At the ML-r2SCAN+rVV10 with HSE06 band edges level, a $\mathrm{v_{Ag}}$ center in calcium yttrium silver sulfide CaYAgS$_{3}$ (space group Cmcm, No. 63) (remark: further charges may be stable) shows a transition level ε(1+/0) measured from the VBM of 0.25 eV.

At the ML-r2SCAN+rVV10 with HSE06 band edges level, P$_{2}$O$_{5}$(100)/GaS(0001) shows a valence-band edge of P$_{2}$O$_{5}$ above that of GaS of -5.26 eV.